Surrogate-model predictions

[ML-estimated r²SCAN+rVV10] P63/mmc Be(10-11)/Pm-3m NiAl(111) interface: work of separation = 3.7 J/m²
[ML-estimated r²SCAN+rVV10] Pbcn W2C(010)/P63/mcm Mn5Ge3(10-10) interface: work of separation = 3.7 J/m²
[ML-estimated r²SCAN+rVV10] graphite-structured C(0001)/Pb(001) interface (remark: this method failed its lab check): work of separation = 0.3 J/m²
[ML-estimated r²SCAN+rVV10] Im-3m Li(100)/C2/m In2Si2O7(110) interface (remark: this method failed a lab check: work of separation): work of separation = 2.4 J/m²
[ML-estimated r²SCAN+rVV10] P42/mnm TaO2(100)/Im-3m Li(111) interface: work of separation = 1.4 J/m²
[ML-estimated r²SCAN+rVV10] Pm-3m HoRh(110)/Pm-3m RuAl(110) interface: work of separation = 3.6 J/m²
[ML-estimated r²SCAN+rVV10] I4/mmm BaO2(001) on P-4m2 Si3Ge(110) [diamond structure (100)]: work of separation = 2.3 J/m²
[ML-estimated r²SCAN+rVV10] P63/mmc InSe(0001)/P-3m1 CaMg2N2(0001) interface: work of separation = 0.4 J/m²
[ML-estimated r²SCAN+rVV10] P63/mmc TiSe(10-10) on Pm-3m AuZn(100): work of separation = 1.3 J/m²
[ML-estimated r²SCAN+rVV10] Cc Cu2GeS3(010)/P-3m1 MgCl2(0001) interface: work of separation = 0.2 J/m²
[ML-estimated r²SCAN+rVV10] Pm-3m TmIn3(100) on Pnma BaI2(001) (remark: this method failed a lab check: work of separation): work of separation = 0.6 J/m²
[ML-estimated r²SCAN+rVV10] Fm-3m RbBr(110)/R-3c ScBO3(10-11) interface: work of separation = 0.5 J/m²
[ML-estimated r²SCAN+rVV10] P42/mnm CrO2(101)/Pnma Cr3C(001) interface: work of separation = 4.3 J/m²
[ML-estimated r²SCAN+rVV10] Pnma BiF3(101)/Cmm2 V2MoO8(010) interface: work of separation = 0.5 J/m²
[ML-estimated r²SCAN+rVV10] P6/mmm ScB2(11-20)/Im-3m Mo(111) interface: work of separation = 4.2 J/m²
[ML-estimated r²SCAN+rVV10] Ti-terminated Ti3SiC2(0001)/Cr(110) interface (remark: this method has passed no lab check, and failed one on pairs that react): work of separation = 4.2 J/m²
[ML-estimated r²SCAN+rVV10] P6/mmm TaB2(10-12)/P42/mnm GeO2(100) interface (remark: this method failed a lab check: work of separation): work of separation = 2.1 J/m²
[ML-estimated r²SCAN+rVV10] P63/mmc Ru2B3(10-10)/P-4m2 CdZnTe2(100) [zincblende (110)] interface (remark: this method failed a lab check: work of separation): work of separation = 1.2 J/m²
[ML-estimated r²SCAN+rVV10] Fm-3m Rb2O(111) on Pnma MoO3(100): work of separation = 0.9 J/m²
[ML-estimated r²SCAN+rVV10] Fm-3m SrS(100)/F-43m AlSb(100) interface: work of separation = 0.8 J/m²
[ML-estimated r²SCAN+rVV10] Pnnm FeAs2(101) on Cmcm BaZnOS(010): work of separation = 0.7 J/m²
[ML-estimated r²SCAN+rVV10] Pm-3m AuZn(110)/Pm-3m MgAu(110) interface: work of separation = 2.4 J/m²
[ML-estimated r²SCAN+rVV10] Pnma GeSe(001)/P4/nmm CaHCl(001) interface: work of separation = 0.3 J/m²
[ML-estimated r²SCAN+rVV10] I4/mmm MoSi2(101)/Pm-3m NiAl(110) interface: work of separation = 3.5 J/m²
[ML-estimated r²SCAN+rVV10] C2/m TiO(001)/Pnma PtSi(101) interface: work of separation = 2.5 J/m²
[ML-estimated r²SCAN+rVV10] P42/mnm IrO2(110)/P-6m2 WC(10-10) interface: work of separation = 2.4 J/m²
[ML-estimated r²SCAN+rVV10] Pm-3m LaZn(111)/P21/c Pt5Se4(001) interface: work of separation = 2.3 J/m²
[ML-estimated r²SCAN+rVV10] Pm-3m HfRu(111)/I4/mcm TlSe(100) interface (remark: this method failed a lab check: work of separation): work of separation = 2.6 J/m²
[ML-estimated r²SCAN+rVV10] P4/mmm FePd(101)/I4/mcm W5Si3(110) interface: work of separation = 3.9 J/m²
[ML-estimated r²SCAN+rVV10] I41/amd YSi2(001)/Fm-3m NiSi2(110) interface: work of separation = 1.6 J/m²
[ML-estimated r²SCAN+rVV10] Pnnm CaBr2(010)/P63/mmc BaAgP(10-10) interface: work of separation = 0.4 J/m²
[ML-estimated r²SCAN+rVV10] Pm-3m HoTl(110)/Fd-3m ZrMo2(100) interface: work of separation = 3.2 J/m²